Machine-learning estimates, not calculations

According to estimated HSE06, Mg substituting for Hf and a single Lu atom replacing Hf on neighbouring sites in polar orthorhombic HfO2 has a complex binding energy, Lu_Hf(-1) + Mg_Hf(-2) → Lu_Hf–Mg_Hf(-3) of -0.27 eV. According to surrogate HSE06, a nearest-neighbor pair of an Al atom at an interstitial site and Ca replacing an Al atom in alpha-Al2O3 [R-3c] has a binding energy (positive if they attract) (Ca_Al(-1) + Al_i(+3) → Ca_Al–Al_i(+2)) of 2.03 eV. At the ML-predicted HSE06 level, P on a lattice site next to vanadium in an interstitial position in diamond (carbon) shows a binding energy (positive if they attract) (P_C(+1) + vanadium_i(+2) → P_C–vanadium_i(+3)) of -1.71 eV. According to ML-estimated HSE06, a nearest-neighbor pair of a H_i interstitial and Sr replacing a Si atom in low quartz (SiO2) has a complex binding energy for total charge -1 of 3.8 eV. At the ML-HSE06 level, Cl on C's site next to In on C's site in 3C-SiC [F-43m] shows a neutral complex dissociation energy of 1.65 eV. According to ML-estimated HSE06, Cl substituting for N immediately neighbouring Li at a site normally held by B in BN [F-43m] has a binding energy (positive if they attract) (between neutral defects) of 10.9 eV. According to ML-predicted HSE06, the As_Ga-V_Ga complex in β-Ga2O3 has a binding energy, neutral complex from neutral partners of 4.48 eV. At the estimated HSE06 level, the Ag_Al-Ba_Al complex in wurtzite AlN shows a binding energy at E_F = mid-gap of -0.5 eV. According to estimated HSE06, the V_Zr-C_i pair in m-ZrO2 has a binding energy (positive if they attract) (v_Zr(-2) + C_i(+4) → v_Zr–C_i(+2)) of 5.01 eV. According to ML-estimated HSE06, a nearest-neighbor pair of Y in place of one Ga atom and Cd replacing a Ga atom in α-GaN has a binding energy with the Fermi level at the conduction band's bottom of 0.01 eV. At the ML-predicted HSE06 level, Nb on the Ga site next to W replacing a Ga atom in zinc-blende GaAs shows a binding energy (Fermi level at the conduction band's bottom) of 0.35 eV. At the surrogate HSE06 level, a complex of N at an interstitial site and one Sc atom in place of a host Ge atom at nearest-neighbour separation in rutile GeO2 [P42/mnm] shows a binding energy (positive if they attract) (Sc_Ge(-1) + N_i(+2) → Sc_Ge–N_i(+1)) of 1.38 eV.